Machine-learning estimates, not calculations

P-3m1 HfTe2(0001) on R-3m RbSmO2(10-14) was studied in surrogate r2SCAN+rVV10 (remark: this method failed a lab check: work of separation), where its work of interfacial separation equals 0.48 J/m2.